Estimates, from a fitted model

# ML-estimated modulus of compression [GPa]; ML-estimated formation enthalpy [eV/at.]; ML-estimated highest optical mode frequency [cm⁻¹]
AsNO: 39 -0.47 999
Fe₂Mo₃S₀.₄₉N₀.₅₁ (No. 213): 260 -0.19 540
lithium magnesium fluoride Li₂MgF₄: 68 -3.52 579
hafnium rhodium cobalt antimonide Hf₀.₉₈Rh₀.₀₂Co₀.₉₅Sb: 140 -0.73 243
lutetium iron arsenide Lu₆FeAs₂: 77 -0.75 200
Be3Mg4Ge3SeO12: 120 -2.58 941
lithium indium rhodium oxide LiInRh₄O₈: 170 -1.26 663
Ta3.9Ge0.1: 200 -0.06 196
Ni₀.₅₁Fe₀.₄₉ intermetallic: 180 -0.06 272
Ag₄CeLi₂As₂O₁₀: 80 -1.58 850
manganese zinc sulfide MnZn₂S₄: 56 -0.84 380
Na₂Sm₅Sn₇ intermetallic: 52 -0.71 188
Co8.6Fe0.4S8: 110 -0.50 368
Hf0.71Y0.29O1.9: 170 -3.89 785
Be0.6Al0.4: 100 -0.02 599
sodium arsenide Na₃As₁₁: 20 -0.20 289
MgGa₂H₈: 12 0.00 2115
Co3Ge (P63/mmc): 190 -0.13 277
SrMnRh (P-62m): 63 -0.23 216
barium europium bromide Ba₂EuBr₇: 25 -2.37 178
AsH₅: 5.0 0.14 2491
cesium sodium hydride Cs₀.₁Na₀.₉H: 19 -0.29 645
SnCa₂H₈O₈: 52 -1.72 3064
AlAsO6Pt: 210 -1.72 815